Surrogate-model predictions for materials that may not exist (not simulated directly)

We ran ML-DFT (r2SCAN) on Sc4SnIn (space group P4/mmm) and found that its largest intraband plasma frequency is 2.87 eV.
We ran ML-DFT (r2SCAN) on LaY2Zn2Cu2Au (space group P2/m, #10) and found that its largest intraband plasma frequency is 3.85 eV.
We ran ML-DFT (r2SCAN) on Mg10Ta2Ga5Si5Mo3 (space group P4/mmm, #123) and found that its largest intraband plasma frequency is 3.63 eV.
We ran ML-DFT (r2SCAN) on LaY6Cu9Si14Pd3 (space group P-421m, #113) and found that its largest intraband plasma frequency is 4.38 eV.
When IrSc2Ga6 (space group P6/mmm, #191) is calculated with ML-DFT (r2SCAN), the largest intraband plasma frequency is 4.05 eV.
When BaAg2Si2 (space group P4/nmm, #129) is calculated with ML-DFT (r2SCAN), the largest intraband plasma frequency is 5.41 eV.
When Ba5Mg10Al3Pd (space group P4/mmm, #123) is calculated with ML-DFT (r2SCAN), the largest intraband plasma frequency is 2.84 eV.
We ran ML-DFT (r2SCAN) on LaIrSiO (space group P4/nmm, #129) and found that its largest intraband plasma frequency is 3.11 eV.
We ran ML-DFT (r2SCAN) on Ta2Nb2Ag12Pd9Au12 (space group P-3, #147) and found that its largest intraband plasma frequency is 3.52 eV.
We ran ML-DFT (r2SCAN) on Ti2Cr3Ge (space group P1, #1) and found that its largest intraband plasma frequency is 1.99 eV.
When BaLa7Ni6Sb2Rh (space group P-4, #81) is calculated with ML-DFT (r2SCAN), the largest intraband plasma frequency is 1.95 eV.
We ran ML-DFT (r2SCAN) on Fe5NbPt2 (space group I4/mmm, #139) and found that its largest intraband plasma frequency is 4.29 eV.